Machine-learning estimates, not calculations

At the surrogate HSE06 level, a nearest-neighbor pair of substitutional Fe on the Zr sublattice and substitutional Be on the Zr sublattice in monoclinic ZrO2 shows a reaction energy gain for Be_Zr(+1) + Fe_Zr(+1) → Be_Zr–Fe_Zr(+2) of 0.42 eV.

At the ML-estimated HSE06 level, a nearest-neighbor pair of a Sb_Si substitution and O on the Si site in diamond cubic Si (Fd-3m) shows a binding energy (Fermi level at the conduction band's bottom) of 1.58 eV.

According to surrogate HSE06, a single Sn atom replacing Zn with interstitial F as its nearest neighbour in crystalline InGaZnO4, with Ga and Zn ordered in rows has a binding energy of the complex formed via Sn_Zn(+2) + F_i(-1) → Sn_Zn–F_i(+1) of 1 eV.

At the ML-estimated HSE06 level, Y at a Ga site beside P replacing a N atom in wurtzite GaN (remark: shallow levels aren't counted) shows a transition level above valence band (+1/0) of 0.42 eV.

At the estimated HSE06 level, a complex of Fe in place of one Hf atom and a Fe interstitial in monoclinic HfO2 shows a defect-pair binding energy for Fe_Hf(-1) + Fe_i(+1) → Fe_Hf–Fe_i(0) of 1.15 eV.

At the ML-estimated HSE06 level, Y on Mg's site next to interstitial Li in rock-salt MgO (remark: shallow levels aren't counted) shows a transition level above valence band (+1/0) of 6.09 eV.

According to ML-estimated HSE06, a nearest-neighbor pair of interstitial Mn and S on the O site in alpha-Al2O3 (R-3c) has a charge-conserving binding energy for S_O(+1) + Mn_i(+3) → S_O–Mn_i(+4) of -0.11 eV.

At the ML-predicted HSE06 level, the N-on-O substitution in the first coordination shell of the Ca_Si substitutional defect in sinoite (Si2N2O) shows a complex binding energy, Ca_Si(-1) + N_O(0) → Ca_Si–N_O(-1) of 1.14 eV.

At the ML-predicted HSE06 level, the Pt_Si-O_i complex in 4H-SiC (remark: shallow levels aren't counted) shows a CBM-referenced depth of ε(-2/-3) of 0.05 eV.

At the estimated HSE06 level, diffusing Sb interstitials [+1] in bixbyite Sc2O3 shows a hopping barrier for long-range diffusion of 1.35 eV.

According to ML-estimated HSE06, the Mg_C-Co_i pair in diamond (C) has a binding energy (positive if they attract) (Mg_C(0) + Co_i(+1) → Mg_C–Co_i(+1)) of 2.75 eV.

At the ML-predicted HSE06 level, a complex of As at an O site and F on the O site in β-Ga2O3 (C2/m) (remark: shallow levels aren't counted) shows a transition level above valence band (+6/+4) of 0.79 eV.

At the ML-estimated HSE06 level, Sc at a site normally held by Ga and the F interstitial on neighbouring sites in zinc-blende GaAs shows a fixed-charge binding energy (q = +1) of 0.35 eV.

According to ML-estimated r2SCAN, P_O + V_O complex, q = +3 in SiO2 (α-quartz) has a migration energy of 3.59 eV.

At the estimated HSE06 level, the chlorine interstitial complexed with the vanadium interstitial in w-AlN shows a binding energy (positive if they attract) (Cl_i(+1) + vanadium_i(+3) → Cl_i–vanadium_i(+4)) of -1.12 eV.

According to estimated HSE06, a pair made of N at a substitutional site and a vanadium interstitial defect in diamond-cubic Ge (Fd-3m) has a pairing energy for p-type limit, EF = Ev (isolated defects minus complex) of 1.13 eV.